Rough figures, taken from calculations and perturbed at random.

Next is Ti migration by the vacancy mechanism in Ni (Fm-3m, fcc, on Ni's site, paired with a vacancy of Ni), where approximate r2SCAN puts the top of the highest hop in which the guest moves at about 1.04 eV.
Entry for Cu migration by the vacancy mechanism in CdTe (F-43m, zinc-blende, on Cd's site, paired with a vacancy of Cd, charge -3) (remark: The guest and the vacancy have formal charges of one sign, so they may repel, and be kept together only by the definition): approximate r2SCAN top of the highest hop in which the guest moves = 1.01 eV.
For Va_Al-mediated Si_Al diffusion in θ-Al2O3 (q=-2), the top of the highest hop in which the guest moves at the approximate r2SCAN level of theory is 3.05 eV.
When Va_Ni-mediated Ge_Ni diffusion in fcc Ni is treated with approximate r2SCAN, the top of the highest hop in which the guest moves is 1.14 eV.
The approximate r2SCAN data give the top of the highest hop in which the guest moves for Va_Co-mediated Ga_Co diffusion in hcp Co as 0.92 eV.
Going by approximate r2SCAN, the top of the highest hop in which the guest moves for Va_Ca-mediated Zn_Ca diffusion in fluorite-type CaF2 (q=-2) should be 1.34 eV.
The entry for Va_O-mediated Cl_O diffusion in monoclinic O2Zr (q=+3) records the approximate r2SCAN top of the highest hop in which the guest moves as 1.49 eV.
Property: top of the highest hop in which the guest moves; system: Va_Si-mediated N_Si diffusion in 4H-CSi (q=+1) (remark: In r2SCAN a form with the empty site further from the guest, or the host further rearranged, lies up to 0.9 eV below the lowest compact form; In r2SCAN the search met a form with two or more host atoms on other elements' sites, 7.3 eV under the path's top; The program warned of excitonic_instability at the lowest form or on the highest hop, so an electronic state may not be the lowest; At the highest saddle the closed shell isn't the lowest electronic state); approximate r2SCAN value: 6.66 eV.
The approximate r2SCAN result for the top of the highest hop in which the guest moves of Al migration by the vacancy mechanism in SiC (F-43m, 3C, on Si's site, paired with a vacancy of Si, charge -2, unpaired electrons: 3) (remark: The lowest form has the vacancy as far from the guest as the definition allows, so they may repel, and be kept together only by the definition; If the spin changes on the way, to 1 unpaired electrons, the barrier in r2SCAN could be as low as 3.68 eV; If the spin changes on the way, to 1 unpaired electrons, the barrier in HSE06 could be as low as 3.61 eV) is 3.01 eV.
Modelling Va_Ti-mediated Zr_Ti diffusion in rocksalt NTi with approximate r2SCAN, one finds that the top of the highest hop in which the guest moves is about 5.3 eV.
In this work, the top of the highest hop in which the guest moves for Va_As-mediated S_As diffusion in zincblende AlAs (q=-2) at the approximate r2SCAN level is 2.69 eV.
The value we adopt for the approximate HSE06 top of the highest hop in which the guest moves of Va_O-mediated C_O diffusion in polar orthorhombic HfO2 (q=0) is 1.02 eV.
We report the approximate HSE06 top of the highest hop in which the guest moves for Va_As-mediated P_As diffusion in zincblende AsGa (q=-1) as 2.37 eV.
If you need the top of the highest hop in which the guest moves for Va_Ga-mediated Be_Ga diffusion in β-Ga2O3 (q=-4) (remark: The guest and the vacancy have formal charges of one sign, so they may repel, and be kept together only by the definition), approximate HSE06 gives about 1.79 eV.
Result for Va_O-mediated N_O diffusion in bixbyite O3Y2 (q=-1) (remark: At the highest saddle the closed shell isn't the lowest electronic state), approximate r2SCAN level, top of the highest hop in which the guest moves: about 2.44 eV.
The value we adopt for the approximate r2SCAN top of the highest hop in which the guest moves of Va_Be-mediated Ti_Be diffusion in wurtzite BeO (q=0) is 0.62 eV.
If approximate r2SCAN is used for Va_O-mediated C_O diffusion in wurtzite BeO (q=0), the resulting top of the highest hop in which the guest moves is 1.33 eV.
The top of the highest hop in which the guest moves obtained with approximate r2SCAN for O migration by the vacancy mechanism in Ge (Fd-3m, diamond-cubic, on Ge's site, paired with a vacancy of Ge, charge 0) (remark: At the lowest form or the saddle a carrier is only weakly bound, and spreads over much of the supercell) is about 0.91 eV.
